Machine-learning estimates, not calculations

formula, theory, remark, work of separation [J/m²]
Cmcm Nb2B3(010) on top of F-43m ZnS(110), estimated r2SCAN+rVV10, this method failed a lab check: work of separation, 2.2
P4_12_12 Ti5Si4(001) on top of Pm-3n V3Ge(100), estimated r2SCAN+rVV10, -, 4.6
Cmcm TiSi2(001) on top of Fm-3m Ac(111), estimated r2SCAN+rVV10, -, 2.3
Fm-3m TbTe(100) on top of Fd-3m TiW(110) [bcc (110)], estimated r2SCAN+rVV10, -, 2